crystal; symmetry; system; theory; result
TaBeC2; R-3m; (10-14) surface; ML-RPBE; adsorption energy of OH by RPBE -0.42 eV
ZnSiAs2; I-42d; temp. 300 K; ML-DFT-r2SCAN; isotopically pure lattice thermal conductivity 23.3 W/(m K)